formula & symmetry & system & theory & remark & result \\
\hline
CdSeS3 & P31 & - & ML-r2SCAN & - & estimated electronic band gap 1.96 eV \\
La4IrZn3 & Fmm2 & - & ML-r²SCAN+rVV10 & - & estimated electronic band gap 0.00 eV \\
BaBeTe2 & I-42d & - & ML-r2SCAN & - & modulus of rigidity (G) 18.0 GPa \\
cubic NaBr (100)/cubic CaTe (100) interface, coincidence cell 2 & - & - & ML-r²SCAN+rVV10 with HSE06 band edges & - & valence band step from CaTe to NaBr -2.76 eV \\
β-In0.5Ga1.5O3/β-Al1.5Ga0.5O3 on β-Al1.25In0.5Ga0.25O3(−201) & - & - & an ML model of a dielectric-dependent hybrid + SOC & this method failed a lab check & conduction band step from β-In0.5Ga1.5O3 to β-Al1.5Ga0.5O3 1.30 eV \\
Sr2YCrO5 & P-421m & - & ML-r²SCAN+U and HSE06 & - & static dielectric constant κ 17.1 \\
Sc4S3 & Cmmm & - & ML-r2SCAN & - & B_0 92 GPa \\
Mg6TcO8 & Fm-3m & - & ML-G0W0 with spin-orbit coupling & - & estimated electronic band gap 4.38 eV \\
cubic LiF (100)/tetragonal Hg2GeSe4 (001) interface & - & - & ML-r²SCAN+rVV10 with HSE06 band edges & - & valence band step from Hg2GeSe4 to LiF -4.06 eV \\
Mg(OH)2 homobilayer & - & - & ML-r²SCAN+rVV10 & this method failed a lab check & work of separation W_sep 0.553 J m-2 \\
ScFeSi3 & Cmmm & - & ML-r2SCAN & - & intraband plasma frequency 3.12 eV \\
interface between SnZr and a-Al2O3, with 7 O/nm² at the interface & - & - & ML-r2SCAN & a learned potential made the glass; this method failed a lab check & effective work function 4.32 eV \\
Zr & P6/mmm & Ru in dilute solid solution & ML-r2SCAN & - & solution energy relative to the elemental solute 0.29 eV \\
cubic ScAs (100) deposited on tetragonal Bi2OS2 (001) & - & - & ML-r²SCAN+rVV10 with HSE06 band edges & this method failed a lab check & Schottky barrier Φ_n -0.24 eV \\
a-Ir0.9Al0.1O1.19N0.51/GaN gate stack & - & - & ML-r²SCAN with hybrid band edges & a learned potential made the glass; this method failed a lab check & electron tunneling barrier 0.71 eV \\
CaAg5In2 & Immm & - & ML-r2SCAN & - & intraband plasma frequency 5.82 eV \\
amorphous Co30Ni48Fe11Ta11 & - & - & ML-r2SCAN & a learned potential made the glass & density (d) 10.26 g cm⁻³ \\
amorphous Ta–Ge–O (25.3 at.% Ta, 3.8 at.% Ge and 70.9 at.% O) & - & - & ML-r2SCAN & a learned potential made the glass & ε_s 17.0 \\
(110)-oriented CuIrAl2 surface & Fm-3m & - & ML-RPBE & - & RPBE ΔE_ads(*H) -0.18 eV \\
Y3ZrSn4Mo4 & I4/mmm & - & ML-r2SCAN & - & ρ(300 K) 70 uOhm cm \\
amorphous Al–La–Sc–O (28 at.% Al, 10 at.% La, 2 at.% Sc and 60 at.% O) & - & - & ML-r²SCAN with HSE06's shift & a learned potential made the glass; this method failed a lab check & estimated Tauc-plot optical bandgap 6.07 eV \\
amorphous Al62Si38 oxynitride with 5% N & - & - & ML-r²SCAN+rVV10 & a learned potential made the glass & formation energy E_f -2.97 eV/atom \\
amorphous Zr–Ta–Mg–Ba–O (14.3 at.% Zr, 10.5 at.% Ta, 8 at.% Mg, 2.1 at.% Ba and 65 at.% O) & - & - & ML-r²SCAN+rVV10 & a learned potential made the glass & Young's modulus of elasticity 112 GPa \\
(010)-oriented Ca2NiUO6 surface & P21/c & - & ML-r²SCAN+U & - & IP 5.93 eV \\